Machine-learned estimates follow: all values approximate what the named method would give, and none is a calculation or measurement. Some random noise has been added.

For one Pt atom in an interstitial position as a nearest neighbour of an extra F atom between lattice sites in orthorhombic Si2N2O, we find the ML-predicted HSE06 pair stabilization energy (energy saved by combining two neutral defects into a neutral complex) to be about 4.9 eV.
For orthorhombic Si2N2O containing Sc occupying one N site and the Ge_N substitutional defect as nearest neighbours, ML-predicted HSE06 gives the binding energy (separated minus paired, all defects neutral) as about 2.1 eV.
Checked the ML-predicted HSE06 binding energy (separated minus paired, all defects neutral) for a complex of an extra N atom between lattice sites and one Sc atom in an interstitial position at nearest-neighbour separation in In0.5Ga0.5As, with In and Ga in alternate (001) planes (the real alloy is mostly random) and got 2.6 eV.
Turning to a defect pair in SnO2 with W substituting for Sn next to a single Nb interstitial, the ML-predicted HSE06 neutral binding energy (referenced to the two isolated neutral defects, positive if pairing is favoured) amounts to about 1.20 eV.
The entry for rutile SnO2 containing a single Nb atom replacing Sn and P substituting for O as nearest neighbours records the ML-predicted HSE06 pair stabilization energy (energy saved by combining two neutral defects into a neutral complex) as 1.3 eV.
Checked the ML-predicted HSE06 pair binding energy (energy of the isolated neutral defects minus that of the neutral pair) for the Hf_i defect and one Pt atom in place of a host B atom on neighbouring sites in cubic BN and got about 2.4 eV.
When the 1NN complex of the W interstitial with the Nb_i defect in diamond (remark: all defects neutral) is treated with ML-predicted HSE06, the pair binding energy is about 4.9 eV.
The pair binding energy (energy of the isolated neutral defects minus that of the neutral pair) that ML-predicted HSE06 assigns to one Hf atom in an interstitial position paired with Ru on the Zn sublattice at nearest-neighbour distance in zinc-blende ZnTe is 2.4 eV.
For the pair binding energy (energy of the isolated neutral defects minus that of the neutral pair) for one O atom in an interstitial position adjacent to the O_i defect in CeO2 (Fm-3m), the ML-predicted HSE06 value is 0.0 eV.
Q: What is the ML-predicted HSE06 association energy (energy released on pairing, with all species neutral) for the B-on-Zr substitution adjacent to the V_Zr defect in ZrO2? A: about 0.17 eV.
The short answer is that the ML-predicted HSE06 complex binding energy (sum of the two neutral formation energies minus that of the neutral pair) for a complex of an extra Ti atom between lattice sites and one S atom in place of a host O atom at nearest-neighbour separation in Hf0.5Zr0.5O2 in hafnia's polar orthorhombic form, with Hf and Zr in alternate (001) planes is 0.5 eV.
In ML-predicted HSE06, the defect binding energy (pair and separate parts all uncharged, positive means bound) associated with a pair of adjacent defects in InGaZnO4 (P2/m) comprising Re at a site normally held by Zn and an interstitial Al atom is -0.9 eV.
